Machine-learning estimates, not calculations

Crystal; Space group; Case; Method; Result
Y2O3; -; vacancy-assisted Te on O sites (with V_O) [0], bixbyite; ML-r2SCAN; activation energy for migration 2.65 eV
Al2O3; R-3c; vacancy-mediated selenium diffusion, corundum, on O's site, paired with a vacancy of O, charge +2; ML-HSE06; hopping barrier for long-range diffusion 2.76 eV
ZnSe; F-43m; Ti hopping via vacancies, zinc-blende, on Zn's site, paired with a vacancy of Zn, charge 0; ML-predicted r2SCAN; activation energy for migration 1.52 eV
SiO2; -; H_i in charge state +1, α-quartz; ML-estimated HSE06; diffusion barrier 0.44 eV
ZnS; -; Al substituting Zn and migrating via a Zn vacancy with charge -1, zinc-blende; ML-estimated r2SCAN; long-range migration barrier 1.63 eV
rhombohedral LaAlO3; -; In in interstitial configuration with charge +1; ML-r2SCAN; migration energy 1.09 eV
NiSi2; Fm-3m; vacancy-mediated Sb diffusion, fluorite-type, on Si's site, paired with a vacancy of Si; surrogate r2SCAN; activation energy for migration 1.74 eV
HfO2; Pca21; P_O-V_O pair, q = +1, polar orthorhombic; estimated HSE06; migration barrier 1.76 eV
rhombohedral YOF; -; +1 state of Ru interstitial; surrogate r2SCAN; migration energy 2.04 eV
ZrO2; P42/nmc; Be migration by the vacancy mechanism, tetragonal, on Zr's site, paired with a vacancy of Zr, charge -6; surrogate r2SCAN; activation energy for migration 2.2 eV
4H-SiC; -; In substituting Si and migrating via a Si vacancy in the +1 charge state; ML-predicted r2SCAN; migration barrier 6.7 eV
orthorhombic YF3; -; mobile interstitial As in charge state +5; ML-estimated HSE06; hopping barrier for long-range diffusion 2.34 eV